Pt(110)–single-layer SnSe$_2$ interface
functional: ML-r2SCAN+rVV10
unrelaxed work of adhesion: 2.59 J/m²

triclinic La$_2$SbAsSe$_2$O$_4$ [P$\bar{1}$, triclinic]
functional: ML-PBEsol
heat of formation: -2.06 eV per atom

cubic In$_2$Ru$_2$O$_7$ [Fd$\bar{3}$m, cubic], migration of the oxygen vacancy, path: the easiest
functional: ML-r2SCAN on a learned potential's paths
migration energy ΔE$_m$: 0.80 eV

triclinic Ba$_5$C$_2$N$_7$ [P$\bar{1}$, triclinic]
functional: ML-r2SCAN
static dielectric constant κ: 18.3

non-crystalline magnesium titanium silicon oxide (Ti/(Mg+Ti+Si) = 0.27, Si/(Mg+Ti+Si) = 0.24)
functional: ML-r2SCAN
remark: a learned potential made the glass
per-atom formation energy: -2.99 eV per atom

tetragonal Sm$_2$ZnTi$_2$O$_8$ [P$\bar{4}$m2, tetragonal]
functional: ML-r2SCAN
static dielectric constant κ: 23.4

monoclinic C$_{10}$H$_5$F$_5$Fe [P2$_1$/m, monoclinic], hydrogen-site vacancy
functional: ML-r2SCAN with HSE06 band edges
remark: further charges may be stable
acceptor ionization energy (0/-): 3.56 eV

cubic SrF$_2$(111) with a monoclinic Y$_2$SiO$_5$(10$\bar{1}$) overlayer
functional: ML-r2SCAN+rVV10 with HSE06 band edges
valence-band offset (Y$_2$SiO$_5$ minus SrF$_2$): 2.29 eV

YIr2 on Si(001)
functional: ML-r2SCAN with HSE06 band edges
remark: this method failed a lab check
electron barrier height: 0.48 eV

K6GeSb6Pd2 [P63cm]
functional: ML-HSE06
predicted bandgap: 1.05 eV

SrZrN2 [P63/mmc]
functional: ML-r2SCAN
heat of formation: -1.54 eV per atom

non-crystalline SiAlON (26.1 at.% Si, 11.2 at.% Al, 50.2 at.% O and 12.5 at.% N)
functional: an ML model of a learned potential
ρ$_{mass}$: 2.56 g/cm³